Machine-learning estimates, not calculations

ML-predicted r2SCAN+rVV10 run on cubic PrH2(111) on a cubic Al(111) substrate finished: work of separation = 1.38 J/m²
ML-predicted r2SCAN+rVV10 run on cubic YPtSb(100) on a tetragonal Ca4P2O(001) substrate finished: work of separation = 1.74 J/m²
ML-predicted r2SCAN+rVV10 run on cubic YIr2(110) on a hexagonal Ni3N(11-21) substrate finished: work of separation = 3.76 J/m²
ML-predicted r2SCAN+rVV10 run on tetragonal ZrSiSe(001) on an orthorhombic Ba3GeO(010) substrate (remark: this method failed a lab check: work of separation) finished: work of separation = 0.8 J/m²
ML-predicted r2SCAN+rVV10 run on I4/mmm Pa(110) on Fdd2 Sr3P4(110) (remark: this method failed a lab check: work of separation) finished: work of separation = 2.09 J/m²
ML-predicted r2SCAN+rVV10 run on W(100) (Im-3m) on a rhombohedral Ba3V2O8(01-12) substrate (remark: this method failed a lab check: work of separation) finished: work of separation = 1.47 J/m²
ML-predicted r2SCAN+rVV10 run on monoclinic HfSe3(001) on a rhombohedral NaTmS2(10-14) substrate finished: work of separation = 0.39 J/m²
ML-predicted r2SCAN+rVV10 run on orthorhombic TaB(111) on a hexagonal NaO(10-10) substrate (remark: this method failed a lab check: work of separation) finished: work of separation = 2.93 J/m²
ML-predicted r2SCAN+rVV10 run on tetragonal Ta2Si(112) on a TaN(11-20) (P-6m2) substrate finished: work of separation = 5.12 J/m²
ML-predicted r2SCAN+rVV10 run on monoclinic Pt3Si(110) on a hexagonal SrPd5(0001) substrate finished: work of separation = 3.5 J/m²
ML-predicted r2SCAN+rVV10 run on tetragonal TaO2(101) on a cubic ScAl3(110) substrate finished: work of separation = 1.86 J/m²
ML-predicted r2SCAN+rVV10 run on cubic SrTiO3(110) on a monoclinic Ga2Se3(010) substrate finished: work of separation = 1.02 J/m²
ML-predicted r2SCAN+rVV10 run on trigonal IrGe4(0001) on a trigonal SrMg2N2(0001) substrate (remark: this method failed a lab check: work of separation) finished: work of separation = 1.77 J/m²
ML-predicted r2SCAN+rVV10 run on CoAl(110) deposited on litharge-structured PbO(001) (remark: this method failed a lab check: a work of adhesion's change between two substrates) finished: work of separation = 0.75 J/m²
ML-predicted r2SCAN+rVV10 run on Ce(001) on VC(001) (rock salt structure) (remark: this method has passed no lab check, and failed one on pairs that react) finished: work of separation = 2.75 J/m²
ML-predicted r2SCAN+rVV10 run on hexagonal Nb3S4(10-10) on a hexagonal ZrTe(11-20) substrate finished: work of separation = 1.4 J/m²
ML-predicted r2SCAN+rVV10 run on cubic Ge(110) on a cubic NaH(100) substrate finished: work of separation = 0.53 J/m²
ML-predicted r2SCAN+rVV10 run on trigonal MgI2(0001) on a rhombohedral KLaO2(10-14) substrate finished: work of separation = 0.26 J/m²
ML-predicted r2SCAN+rVV10 run on rhombohedral Bi(0001) on a tetragonal TmOI(001) substrate (remark: this method failed a lab check: work of separation) finished: work of separation = 0.3 J/m²
ML-predicted r2SCAN+rVV10 run on monoclinic CuAl(001) on a trigonal BaMg2As2(0001) substrate (remark: this method failed a lab check: work of separation) finished: work of separation = 1.58 J/m²
ML-predicted r2SCAN+rVV10 run on tetragonal MnPt(001) on a cubic Co2MnAl(100) substrate finished: work of separation = 5.11 J/m²
ML-predicted r2SCAN+rVV10 run on TiN(001) on OsB2(110) (ruthenium diboride structure) (remark: this method has passed no lab check, and failed one on pairs that react) finished: work of separation = 2.07 J/m²
ML-predicted r2SCAN+rVV10 run on cubic Po(100) on a hexagonal LiO(11-20) substrate (remark: this method failed a lab check: work of separation) finished: work of separation = 0.67 J/m²
ML-predicted r2SCAN+rVV10 run on Pm-3m ZrRu(110) on P63/mmc Nb2AlC(10-10) finished: work of separation = 3.34 J/m²
ML-predicted r2SCAN+rVV10 run on Pm-3m VRh3(100) on P4/mmm TaRu(101) finished: work of separation = 5.14 J/m²
ML-predicted r2SCAN+rVV10 run on RuAl(110) deposited on In2O3(01−12) (corundum type) (remark: this method failed a lab check: a work of adhesion's change between two substrates) finished: work of separation = 2.24 J/m²
ML-predicted r2SCAN+rVV10 run on tetragonal ZnCN2(100) on a cubic CaS(100) substrate finished: work of separation = 0.62 J/m²
ML-predicted r2SCAN+rVV10 run on orthorhombic CuSe2(101) on a monoclinic ZrTe3(001) substrate finished: work of separation = 0.3 J/m²
ML-predicted r2SCAN+rVV10 run on cubic NiAl(110) on a cubic Ca(100) substrate finished: work of separation = 1.87 J/m²
ML-predicted r2SCAN+rVV10 run on cubic PtSn2(110) on a tetragonal YSi2(101) substrate finished: work of separation = 1.47 J/m²
ML-predicted r2SCAN+rVV10 run on orthorhombic CrB4(101) on a cubic NbIr3(100) substrate finished: work of separation = 5.32 J/m²
ML-predicted r2SCAN+rVV10 run on orthorhombic Ni2Si(100) on a SnSe(100) (Pnma) substrate (remark: this method failed a lab check: work of separation) finished: work of separation = 1.46 J/m²